Estimates for ideal, clean interfaces

Pm-3m SrTiO3(100) on Fm-3m MnSe(100) was studied in ML-r2SCAN+rVV10, where its W_sep equals 1.4 J m⁻².